Neural-network predictions for known or invented materials

When RuO2 (101) with a NiAl (110) overlayer is calculated with ML-r2SCAN+rVV10 (remark: this method failed a lab check), the work of separation is 2.74 J/m².